Properties predicted by machine learning for materials that may not exist:

According to ML-DFT-r2SCAN, a neutral Ca-site vacancy (VCa) in barium calcium tin oxide (BaCaSn<sub>2</sub>O<sub>6</sub>) (Pmn2<sub>1</sub>) (at the Ca-rich extreme) has an energy of formation of 10.19 eV. At the ML-DFT-HSE06 level, Cs<sub>2</sub>UO<sub>5</sub>K(130) surface (Cmcm) (from the bulk band edges) shows an ionization potential (IP) of 4.86 eV. At the ML-r2SCAN+U level, Sn<sub>4</sub>Zn<sub>4</sub>Be<sub>3</sub>MnO<sub>16</sub> (P-1) (remark: without LO-TO splitting) shows a highest-frequency Γ mode without LO–TO splitting of 798 cm⁻¹. At the ML-r2SCAN+rVV10 level, amorphous TiH (atomic ratio Ti:H = 81:19, 2.165 g/cm3) (remark: a learned potential made the glass) shows an E<sub>form</sub> of -0.02 eV per atom. At the ML-r2SCAN+rVV10 level, MnZn2P2 (P-4m2) shows a conduction-band effective mass of 0.59 m_e. At the ML model of the study of a defect (r2SCAN, against HSE06's band edges) level, an interstitial H atom (H<sub>i</sub>) in periclase (MgO) (remark: further charges may be stable) shows a defect formation energy at mid-gap under the most favorable growth conditions of 2.67 eV. At the ML-r2SCAN+rVV10 with HSE06 band edges level, Ba<sub>2</sub>Bi<sub>2</sub>O<sub>5</sub> (100) deposited on PbSe (111) shows a barrier height for holes going from Ba<sub>2</sub>Bi<sub>2</sub>O<sub>5</sub> to PbSe of -1.85 eV. At the ML-r2SCAN with HSE06 band edges level, interstitial H in La3YSc2O9 (I-4) (in the growth that favours it most) (remark: further charges may be stable) shows a midgap formation energy of 1.00 eV. According to ML-HSE06 with spin–orbit coupling, the In<sub>0.0625</sub>Al<sub>0.25</sub>Ga<sub>0.6875</sub>As<sub>0.125</sub>P<sub>0.875</sub>/Ga<sub>0.4375</sub>Al<sub>0.5625</sub>As heterojunction, coherently strained to (001)-oriented Al<sub>0.9375</sub>Ga<sub>0.0625</sub>P (remark: this method failed a lab check) has a barrier height for holes going from In<sub>0.0625</sub>Al<sub>0.25</sub>Ga<sub>0.6875</sub>As<sub>0.125</sub>P<sub>0.875</sub> to Al<sub>0.5625</sub>Ga<sub>0.4375</sub>As of -0.39 eV. According to ML-DFT-r2SCAN, BiSc<sub>6</sub>As<sub>2</sub>S<sub>3</sub> (C2/m) has a ħω_p of 3.30 eV. At the ML-r2SCAN+rVV10 with HSE06 band edges level, the Au (100)/single-layer BiOI junction (remark: this method failed a lab check) shows an electron injection barrier of -0.31 eV. At the ML-DFT-r2SCAN level, the Sr-Pt-In compound Sr<sub>2</sub>Pt<sub>4</sub>In<sub>3</sub> (Cmce) shows an estimated energy gap of 0.00 eV. At the ML-DFT-r2SCAN level, FeRu<sub>2</sub>MgGeSi<sub>3</sub> (P-1) shows a compression modulus of 172 GPa. According to ML-r2SCAN+rVV10 with HSE06 band edges, P63/mmc Ti2AlN(10-10) on F-43m ZnS(110) (remark: this method failed a lab check) has an electron injection barrier of 0.95 eV. At the ML-DFT-r2SCAN level, a neutral P-site vacancy (VP) in chalcopyrite MgGeP<sub>2</sub> (at the P-rich extreme) shows an energy of formation of 2.45 eV. According to ML-DFT-r2SCAN, CeDy<sub>2</sub>Ge<sub>3</sub>Ir<sub>2</sub> (Cmcm) has a ħω_p of 2.43 eV. According to ML-r2SCAN+rVV10 with HSE06 band edges, Sb-site Mn (MnSb) in indium aluminum antimonide (In<sub>2</sub>AlSb<sub>3</sub>) (I-4m2) (remark: further charges may be stable) has a (0/−1) acceptor level above the valence band of 0.11 eV. According to ML-DFT-r2SCAN, ZrGeN<sub>2</sub> (Pmc2<sub>1</sub>) has an ε<sub>∞</sub> of 11.8. At the ML-DFT-r2SCAN level, MgSn2Se2S (Im-3m) shows a G of 31.9 GPa. At the ML-HSE06 with spin–orbit coupling level, the GaP<sub>0.375</sub>As<sub>0.625</sub>/GaP<sub>0.4375</sub>As<sub>0.5625</sub> heterojunction, coherently strained to (001)-oriented GaAs (remark: this method failed a lab check) shows a barrier height for holes going from GaAs<sub>0.625</sub>P<sub>0.375</sub> to GaAs<sub>0.5625</sub>P<sub>0.4375</sub> of 0.02 eV. According to ML-DFT-HSE06, Zr<sub>3</sub>Ba<sub>7</sub>Te<sub>7</sub>O<sub>23</sub> (Cmmm) has an estimated energy gap of 0.52 eV. At the ML-r2SCAN+rVV10 with HSE06 band edges level, a film of TiN (001) on Li-terminated LiAlO<sub>2</sub> (101) shows an electron injection barrier of 1.27 eV. At the ML-r2SCAN and r2SCAN+rVV10 level, Al<sub>2</sub>HgTe<sub>3</sub>Se (P1) shows a static dielectric constant ε<sub>0</sub> of 11.7. According to ML-DFT-r2SCAN, SrLa5Ag6 (P63/m) has a G of 14.7 GPa.